Estimates for ideal, clean interfaces

Calculations on a film of monoclinic Pt₆Si₅(001) on rock-salt LaBi(100) with surrogate r2SCAN+rVV10 yield a work of separation of 1.84 J/m². Calculations on a film of 413 MAX phase AlTi₄N₃(0001) on bcc V(111) with surrogate r2SCAN+rVV10 yield a work of separation of 4.11 J/m². Calculations on Fm-3m Ir(111) on Pnnm Zr2Se(010) with surrogate r2SCAN+rVV10 yield a work of separation of 4.63 J/m². With surrogate r2SCAN+rVV10, we obtain for a film of hexagonal Co(101̄1) on zinc-blende AlSb(110) (remark: this method failed a lab check: work of separation) a work of separation of 2.16 J/m². Calculations on a film of bcc Ta(100) on tetragonal BPO₄(100) with surrogate r2SCAN+rVV10 (remark: this method failed a lab check: work of separation) yield a work of separation of 0.93 J/m². With surrogate r2SCAN+rVV10, we obtain for Y(0001) on top of MgF₂(100) (rutile structure) (remark: this method failed a lab check: a work of adhesion's change between two substrates) a work of separation of 0.79 J/m². With surrogate r2SCAN+rVV10, we obtain for a film of chalcopyrite MgGeAs₂(100) on orthorhombic CuSbS₂(001) a work of separation of 0.82 J/m². Calculations on a film of tetragonal WSi₂(001) on cubic Fe(110) with surrogate r2SCAN+rVV10 yield a work of separation of 4.2 J/m². With surrogate r2SCAN+rVV10, we obtain for a film of orthorhombic SrH₂(100) on cubic AlP(110) a work of separation of 1.34 J/m². With surrogate r2SCAN+rVV10, we obtain for a film of monoclinic HfZrO₄(001) [ferroelectric hafnia (100)] on pyroxene-type BiGaO₃(100) a work of separation of 1.75 J/m². Calculations on a film of cubic ScAl₃(111) on trigonal PtSe₂(0001) with surrogate r2SCAN+rVV10 yield a work of separation of 0.96 J/m². With surrogate r2SCAN+rVV10, we obtain for a film of trigonal SiTe₂(101̄0) on bcc Ta(100) a work of separation of 3.5 J/m². With surrogate r2SCAN+rVV10, we obtain for La(111) on Si3N4(0001) (β-silicon nitride structure) (remark: this method failed its lab check) a work of separation of 2.81 J/m². Calculations on a film of hexagonal Zr(101̄1) on rhombohedral InF₃(101̄4) with surrogate r2SCAN+rVV10 (remark: this method failed a lab check: work of separation) yield a work of separation of 3.94 J/m². With surrogate r2SCAN+rVV10, we obtain for a film of fcc Al(100) on monoclinic Bi₂In₄S₉(100) (remark: this method failed a lab check: work of separation) a work of separation of 0.58 J/m². With surrogate r2SCAN+rVV10, we obtain for Zn(0001) on VSi2(0001) (C40 structure) (remark: this method has passed no lab check, and failed one on pairs that react) a work of separation of 1.92 J/m². With surrogate r2SCAN+rVV10, we obtain for P4/mmm FePd(001) on Pm-3n Nb3Pt(100) a work of separation of 4.88 J/m². Calculations on a film of orthorhombic ZrGe₂(021) on hexagonal PdTe(101̄0) with surrogate r2SCAN+rVV10 yield a work of separation of 1.35 J/m². With surrogate r2SCAN+rVV10, we obtain for F-43m ZnTe(110) on P63mc ZnO(10-10) a work of separation of 0.54 J/m². Calculations on a film of MAX-phase Ti₂AlN(0001) on zinc-blende ZnTe(100) with surrogate r2SCAN+rVV10 (remark: this method failed a lab check: work of separation) yield a work of separation of 2.37 J/m². With surrogate r2SCAN+rVV10, we obtain for a film of L21 Co₂FeAl(110) on tetragonal ZnSnAs₂(110) (remark: this method failed a lab check: work of separation) a work of separation of 2.37 J/m². With surrogate r2SCAN+rVV10, we obtain for a film of cubic Cu₃Au(100) on tetragonal NdOBr(001) (remark: this method failed a lab check: work of separation) a work of separation of 0.44 J/m². Calculations on a film of cubic HfW₂(100) on cubic VH₂(111) with surrogate r2SCAN+rVV10 yield a work of separation of 3.61 J/m². Calculations on Pnma SrGd2O4(001) on R3m InSe(0001) with surrogate r2SCAN+rVV10 yield a work of separation of 0.35 J/m².